Estimated by a model fitted to DFT

| formula | symmetry | case | functional | result |
|---|---|---|---|---|
| hexagonal La2O3 | - | Mg on La's site next to W on La's site | ML-predicted HSE06 | binding energy in the neutral charge state 3.81 eV |
| 3C-SiC | - | interstitial Ni next to interstitial Ni | ML-predicted HSE06 | binding energy (positive if they attract) (Ni_i(0) + Ni_i(+1) → Ni_i–Ni_i(+1)) 0.43 eV |
| rhombohedral LaAlO3 | - | substitutional Ca on the Al sublattice next to Ge substituting for La | ML-HSE06 | stabilization energy of the pair in Ca_Al(0) + Ge_La(+1) → Ca_Al–Ge_La(+1) 0.93 eV |
| α-Al2O3 | - | nearest-neighbor pair of an extra, interstitial Cu atom and interstitial Cu | surrogate HSE06 | complex binding energy for total charge 0 1.75 eV |
| romarchite (SnO) | - | Re in place of one Sn atom beside Ge replacing a Sn atom | estimated HSE06 | energy released by the reaction Ge_Sn(0) + Re_Sn(+2) → Ge_Sn–Re_Sn(+2) 0.03 eV |
| α-quartz SiO2 | - | C on Si's site next to Cd on Si's site | ML-predicted HSE06 | pair binding energy (C_Si(0) + Cd_Si(-2) → C_Si–Cd_Si(-2)) 0.89 eV |
| CuAu-I ordered InGaAs2 | P-4m2 | Y at a site normally held by In adjacent to substitutional Cl on the As site, an ordered alloy | ML-predicted HSE06 | binding energy for all-neutral constituents 0.45 eV |
| Ge-I | - | P occupying one Ge site adjacent to a single O atom replacing Ge | ML-HSE06 | binding energy (positive if they attract) (between neutral defects) 1.32 eV |
| silicon | - | Ag_Si substitution paired with Se in place of one Si atom | ML-predicted HSE06 | binding energy (positive if they attract) (between neutral defects) 2.24 eV |
| cuprite (Cu2O) | - | nearest-neighbour configuration of Na substituting for Cu and an extra H atom between lattice sites | ML-predicted HSE06 | binding energy (positive if they attract) (Na_Cu(0) + H_i(-1) → Na_Cu–H_i(-1)) 0.24 eV |
| polar orthorhombic HfO2 | Pca21 | one K atom in place of a host Hf atom next to the O monovacancy | surrogate HSE06 | energy lowering upon pairing, K_Hf(-3) + v_O(-2) → K_Hf–v_O(-5) 0.01 eV |
| HfZrO4 | Pc | Y_Zr substitutional defect and the In-on-Hf substitution on neighbouring sites, an ordered alloy | ML-HSE06 | reaction energy gain for In_Hf(+1) + Y_Zr(0) → In_Hf–Y_Zr(+1) 0.83 eV |
| wurtzite ZnO | - | one Ag atom in place of a host Zn atom with Ba occupying one Zn site as its nearest neighbour | ML-predicted HSE06 | complex binding energy with E_F at mid-gap 0.08 eV |
| wurtzite GaN | P63mc | B on Ga's site next to Se on N's site | ML-HSE06 | binding energy associated with B_Ga(0) + Se_N(+1) → B_Ga–Se_N(+1) 0.83 eV |
| rutile GeO2 | - | Ca on Ge's site next to Si on Ge's site | surrogate HSE06 | stabilization energy of the pair in Ca_Ge(+1) + Si_Ge(0) → Ca_Ge–Si_Ge(+1) 0.5 eV |
| cubic GaP | - | Be on Ga's site next to Se on P's site | ML-HSE06 | binding energy of the neutral pair 2.85 eV |
| 2H-MoS2 | - | complex of Li replacing a Mo atom and Ta replacing a Mo atom | ML-estimated HSE06 | binding energy of the -1 complex 0.25 eV |
| carbon (C) | #227 | defect pair of a vanadium interstitial defect and a carbon interstitial | surrogate HSE06 | complex binding energy for C_{i}^{×} + vanadium_{i}^{•} → (C_{i}-vanadium_{i})^{•} (positive = bound) 4.74 eV |
| 2H-WS2 | P63/mmc | Br on S's site next to interstitial N | ML-estimated HSE06 | fixed-charge binding energy for Br_S(+1) + N_i(0) → Br_S–N_i(+1) -0.01 eV |
| β-Ga2O3 | - | Mo on Ga's site next to interstitial Be | ML-estimated HSE06 | binding energy (positive if they attract) (Mo_Ga(+3) + Be_i(+2) → Mo_Ga–Be_i(+5)) -1.74 eV |
| zinc-blende AlAs | F-43m | substitutional Hf on the Al site in the first coordination shell of C occupying one As site | ML-estimated HSE06 | fixed-charge binding energy (q = 0) 0.61 eV |
| bulk 2H-WSe2 | - | tantalum at a tungsten site next to a Ti_W substitution | ML-predicted HSE06 | binding energy (attraction positive) for Ta_W(-1) + Ti_W(-2) → Ta_W–Ti_W(-3) -1.03 eV |
| CaF2 | Fm-3m | first-neighbour pair formed by the F_i defect and Zn substituting for Ca | ML-predicted HSE06 | binding energy (positive if they attract) (between neutral defects) 0.51 eV |
| bixbyite In2O3 | - | complex of a C atom occupying an O site and an extra, interstitial In atom | ML-HSE06 | fixed-charge binding energy (q = +3) 0.73 eV |
| cubic GaAs | - | Li on Ga's site next to Te on As's site | estimated HSE06 | binding energy (Fermi level at the valence band's top) 0.69 eV |
| tetragonal rutile SnO2 | - | complex of Al substituting for Sn and C at a site normally held by Sn at nearest-neighbour separation | estimated HSE06 | binding energy for Al_Sn(0) + C_Sn(+1) → Al_Sn–C_Sn(+1) 0.97 eV |
| MgO | Fm-3m | S in place of one O atom paired with Sr in place of one Mg atom | estimated HSE06 | binding energy of the neutral pair 0.03 eV |
| zinc-blende InP | - | vacancy on the In sublattice and an extra Fe atom between lattice sites on neighbouring sites | estimated HSE06 | reaction energy gain for v_In(-1) + Fe_i(+1) → v_In–Fe_i(0) 2.15 eV |
| β-Si3N4 | - | Ge on Si's site next to interstitial C | ML-estimated HSE06 | pair binding energy for a Fermi level at the conduction band's bottom -1.26 eV |
| monoclinic ZrO2 | P21/c | extra, interstitial Cr atom beside Li in place of one Zr atom | surrogate HSE06 | E_B (neutral) 7.5 eV |
| bulk hexagonal BN | - | one Mg atom in place of a host B atom adjacent to Sr at a site normally held by B | ML-predicted HSE06 | equilibrium binding energy at mid-gap 0.81 eV |
| crystalline InGaZnO4, with Ga and Zn ordered in rows | - | I substituting for O paired with a vacant Ga site | surrogate HSE06 | association energy for I_O(+3) + v_Ga(0) → I_O–v_Ga(+3) 4.74 eV |